Machine-learning estimates, not calculations

crystal & functional & remark & interfacial work of separation [J m⁻²] \\
\hline
Im-3m W(100) on I4/mcm BaTe2(101) & ML-estimated r2SCAN+rVV10 & this method failed a lab check: work of separation & 2.69 \\
R-3m PtCoO2(0001) on R-3 NiTiO3(0001) & ML-estimated r2SCAN+rVV10 & this method failed a lab check: work of separation & 2.9 \\
P42/mnm RuO2(110) on P63/mmc YCuO2(11-22) & ML-estimated r2SCAN+rVV10 & this method failed a lab check: work of separation & 1.8 \\
Cs2SnCl6 (100) [Fm-3m]/PbSe (111) [Fm-3m] interface & ML-estimated r2SCAN+rVV10 & - & 0.29 \\
Na (110) [Im-3m]/WTe2 (001) [Pmn21] interface & ML-estimated r2SCAN+rVV10 & - & 0.74 \\
ZnS (0001)A [P63mc]/SnSe2 (0001) [P-3m1] interface & ML-estimated r2SCAN+rVV10 & - & 0.18 \\
Nb2AlC (0001) [P63/mmc]/CaWO4 (101) [I41/a] interface & ML-estimated r2SCAN+rVV10 & this method failed a lab check: work of separation & 1.62 \\
Ti3AlC2 (0001) [P63/mmc]/Cu2CdGeTe4 (103) [I-42m] interface & ML-estimated r2SCAN+rVV10 & this method failed a lab check: work of separation & 3.13 \\
Ga2Se3 (010) [Cc]/MgBr2 (0001) [P-3m1] interface & ML-estimated r2SCAN+rVV10 & - & 0.15 \\
Cmcm CaAg(001) on R-3m Bi2Se3(0001) & ML-estimated r2SCAN+rVV10 & this method failed a lab check: work of separation & 1.48 \\
Pm-3m HoHg(110) on Fm-3m RbBr(100) & ML-estimated r2SCAN+rVV10 & this method failed a lab check: work of separation & 0.44 \\
Fm-3m PrH2(111) on Pm-3m PrCd(110) & ML-estimated r2SCAN+rVV10 & - & 1.33 \\
Fm-3m MgS(100) on P4/nmm BiOF(001) & ML-estimated r2SCAN+rVV10 & - & 1.26 \\
Cd(0001) on CdF2(110) (fluorite structure) & ML-estimated r2SCAN+rVV10 & this method failed a lab check: a work of adhesion's change between two substrates & 0.72 \\
Li (110) [Im-3m]/CaMg2Bi2 (0001) [P-3m1] interface & ML-estimated r2SCAN+rVV10 & this method failed a lab check: work of separation & 0.96 \\
K2S (110) [Fm-3m]/LaYO3 (100) [Pnma] interface & ML-estimated r2SCAN+rVV10 & - & 0.68 \\
Pt3Sn(111) on YSi(010) (CrB structure) & ML-estimated r2SCAN+rVV10 & this method has passed no lab check, and failed one on pairs that react & 2.93 \\
P-6m2 MoP(0001) on Im-3m W(110) & ML-estimated r2SCAN+rVV10 & - & 5.94 \\
Ag (001)/Mn5Si3-type Ti5Si3 (10−10) interface & ML-estimated r2SCAN+rVV10 & this method has passed no lab check, and failed one on pairs that react & 2.46 \\
ZrN (100) [Fm-3m]/ThIr5 (0001) [P6/mmm] interface & ML-estimated r2SCAN+rVV10 & - & 3.85 \\
BaZrN2 (001) [P4/nmm]/CuAlO2 (01-12) [R-3m] interface & ML-estimated r2SCAN+rVV10 & - & 0.85 \\
PtIn2 (111) [Fm-3m]/Pd7Se2 (001) [P21/c] interface & ML-estimated r2SCAN+rVV10 & - & 2.34 \\
MgAl2O4 (100) [Fd-3m]/MgSe (100) [Fm-3m] interface & ML-estimated r2SCAN+rVV10 & - & 1.66 \\
Rb2S3 (010) [Cmc21]/WO3 (001) [P4/nmm] interface & ML-estimated r2SCAN+rVV10 & - & 0.6 \\